Surrogate-model predictions

Pm-3m PrHg(111) on P6222 NbSi2(0001) was studied in estimated r²SCAN+rVV10, where its work of separation equals 2.33 J/m².
rhombohedral LaAlO$_{3}$(0001)/orthorhombic YAlO$_{3}$(110) was studied in estimated r²SCAN+rVV10, where its work of separation equals 4.3 J/m².
Within estimated r²SCAN+rVV10, I4/mmm In(110) on F-43m CuCl(100) (remark: this method failed a lab check: work of separation) is found to have a work of separation of 0.73 J/m².
Within estimated r²SCAN+rVV10, α-V$_{3}$S(110)/cubic Rb$_{2}$TeCl$_{6}$(100) (remark: this method failed a lab check: work of separation) is found to have a work of separation of 0.45 J/m².
Within estimated r²SCAN+rVV10, monoclinic MoTe$_{2}$(001)/trigonal Ge$_{2}$As$_{2}$Te$_{5}$(0001) (remark: this method failed a lab check: work of separation) is found to have a work of separation of 0.3 J/m².
Within estimated r²SCAN+rVV10, P42/mnm TiO2(110) on F-43m Li2AgSb(110) is found to have a work of separation of 1.3 J/m².
Within estimated r²SCAN+rVV10, Fe(110) on ZnF2(100) (rutile structure) (remark: this method has passed no lab check, and failed one on pairs that react) is found to have a work of separation of 1.31 J/m².
L12 TmIn$_{3}$(100)/tetragonal PdS(001) was studied in estimated r²SCAN+rVV10 (remark: this method failed a lab check: work of separation), where its work of separation equals 2.63 J/m².
tetragonal Mn$_{2}$Au(001)/scheelite ZrGeO$_{4}$(112) was studied in estimated r²SCAN+rVV10 (remark: this method failed a lab check: work of separation), where its work of separation equals 2.23 J/m².
hexagonal Sr$_{3}$GaN$_{3}$(0001)/monoclinic PbTi$_{3}$O$_{7}$(101) was studied in estimated r²SCAN+rVV10, where its work of separation equals 1.44 J/m².
Within estimated r²SCAN+rVV10, hexagonal MoP(0001)/orthorhombic SiSe$_{2}$(100) (remark: this method failed a lab check: work of separation) is found to have a work of separation of 2.63 J/m².
Within estimated r²SCAN+rVV10, hexagonal Ru(10-11)/trigonal Co$_{2}$AlSi$_{2}$(0001) is found to have a work of separation of 4.52 J/m².
Within estimated r²SCAN+rVV10, cubic ZnS(110)/γ-Sr$_{2}$GeSe$_{4}$(010) is found to have a work of separation of 0.49 J/m².
trigonal SrZn$_{2}$As$_{2}$(10-11)/orthorhombic Ba$_{2}$ZnAs$_{2}$(110) was studied in estimated r²SCAN+rVV10, where its work of separation equals 0.64 J/m².
P6/mmm NbAu2(10-11) on P213 PdGa(110) was studied in estimated r²SCAN+rVV10, where its work of separation equals 2.9 J/m².
Within estimated r²SCAN+rVV10, hexagonal LaGa$_{2}$(0001)/orthorhombic SnWO$_{4}$(010) (remark: this method failed a lab check: work of separation) is found to have a work of separation of 2.07 J/m².
Within estimated r²SCAN+rVV10, P63/mmc Ru(0001) on I41md NbAs(001) is found to have a work of separation of 5.3 J/m².
rhombohedral Ti$_{2}$O$_{3}$(11-20)/hexagonal NbSe$_{2}$(0001) was studied in estimated r²SCAN+rVV10, where its work of separation equals 0.8 J/m².
Within estimated r²SCAN+rVV10, P-31c Ti3O(0001) on Pnma BaSi2O5(100) (remark: this method failed a lab check: work of separation) is found to have a work of separation of 0.42 J/m².
face-centered cubic Al(100)/sodalite-type Ca$_{4}$Al$_{6}$O$_{13}$(100) was studied in estimated r²SCAN+rVV10 (remark: this method failed a lab check: work of separation), where its work of separation equals 0.74 J/m².
Within estimated r²SCAN+rVV10, tetragonal CsN$_{3}$(110)/α-Li$_{3}$N(10-10) is found to have a work of separation of 0.32 J/m².
Within estimated r²SCAN+rVV10, Fd-3m Ge(100) on Fm-3m NaCl(110) is found to have a work of separation of 0.42 J/m².
tetragonal PtS(112)/β-TeO$_{3}$(01-12) was studied in estimated r²SCAN+rVV10, where its work of separation equals 1.87 J/m².
Within estimated r²SCAN+rVV10, cubic TaC(100)/orthorhombic Ru$_{2}$Si(001) is found to have a work of separation of 2.87 J/m².
Within estimated r²SCAN+rVV10, cubic BaNbO$_{3}$(111)/cubic AuZn(111) is found to have a work of separation of 2.25 J/m².
cubic AuZn(100)/hexagonal LiO(10-10) was studied in estimated r²SCAN+rVV10 (remark: this method failed a lab check: work of separation), where its work of separation equals 3.03 J/m².
Pm-3m Cu3Au(100) on P-3m1 CaMg2As2(0001) was studied in estimated r²SCAN+rVV10 (remark: this method failed a lab check: work of separation), where its work of separation equals 1.64 J/m².
Within estimated r²SCAN+rVV10, tetragonal Ir$_{3}$Si(101)/monoclinic NbAs$_{2}$(001) is found to have a work of separation of 3.91 J/m².
tetragonal CuGaS$_{2}$(110)/cubic KHgF$_{3}$(110) was studied in estimated r²SCAN+rVV10, where its work of separation equals 1.18 J/m².
Na(110) on ZrC(001) (rock salt structure) was studied in estimated r²SCAN+rVV10 (remark: this method has passed no lab check, and failed one on pairs that react), where its work of separation equals 0.9 J/m².
cubic HgF$_{2}$(111)/tetragonal LuPO$_{4}$(100) was studied in estimated r²SCAN+rVV10, where its work of separation equals 1.25 J/m².
Within estimated r²SCAN+rVV10, La(001) on Sn-ended Ti2SnC(0001) (211 MAX structure) (remark: this method has passed no lab check, and failed one on pairs that react) is found to have a work of separation of 2.62 J/m².